{"formula": "interface between ScB₂ and InP(110)", "xc": "ML-r²SCAN with HSE06 band edges", "remark": "this method failed a lab check", "Schottky barrier to the conduction band [eV]": 0.3}
{"formula": "interface between ZrGe₂ and O-terminated diamond(001)", "xc": "ML-r²SCAN with HSE06 band edges", "remark": "this method failed a lab check", "Schottky barrier to the conduction band [eV]": 3.3}
{"formula": "interface between PtGe₂ and β-Ga₂O₃(100)", "xc": "ML-r²SCAN with HSE06 band edges", "remark": "this method failed a lab check", "Schottky barrier to the conduction band [eV]": 0.7}
{"formula": "interface between Ca₃Au and 4H-SiC(0001)", "xc": "ML-r²SCAN with HSE06 band edges", "remark": "this method failed a lab check", "Schottky barrier to the conduction band [eV]": 1.2}
{"formula": "interface between Ti₃Sb and diamond(111)", "xc": "ML-r²SCAN with HSE06 band edges", "remark": "this method failed a lab check", "Schottky barrier to the conduction band [eV]": 3.9}
{"formula": "interface between CaSi and GaN(101̄0)", "xc": "ML-r²SCAN with HSE06 band edges", "remark": "this method failed a lab check", "Schottky barrier to the conduction band [eV]": 0.8}
{"formula": "interface between TaB₂ and Si(001)", "xc": "ML-r²SCAN with HSE06 band edges", "remark": "this method failed a lab check", "Schottky barrier to the conduction band [eV]": 0.4}
{"formula": "interface between MoNi₃ and Ga₂AsSb(001)", "xc": "ML-r²SCAN with HSE06 band edges", "remark": "this method failed a lab check", "Schottky barrier to the conduction band [eV]": 0.2}
{"formula": "interface between Cr and AlGaN₂(0001̄)", "xc": "ML-r²SCAN with HSE06 band edges", "remark": "this method failed a lab check", "Schottky barrier to the conduction band [eV]": 1.5}
{"formula": "interface between Nb₃In and GaSb(001)", "xc": "ML-r²SCAN with HSE06 band edges", "remark": "this method failed a lab check", "Schottky barrier to the conduction band [eV]": 0.4}
{"formula": "interface between MoSi₂ and c-BN(001)", "xc": "ML-r²SCAN with HSE06 band edges", "remark": "this method failed a lab check", "Schottky barrier to the conduction band [eV]": 3.0}
{"formula": "ZrIr3 on Si(110), with segregated In", "xc": "ML-r²SCAN with HSE06 band edges", "remark": "this method failed a lab check", "Schottky barrier to the conduction band [eV]": 0.6}